Machine-learning estimates, not calculations

crystal & theory & remark & work of separation [J/m^2] \\
\hline
Tl(0001) with an Ag(100) overlayer & ML-predicted r2SCAN+rVV10 & - & 1.5 \\
RuGe(100) with a TiSe(10-10) overlayer & ML-predicted r2SCAN+rVV10 & this method failed a lab check: work of separation & 1.9 \\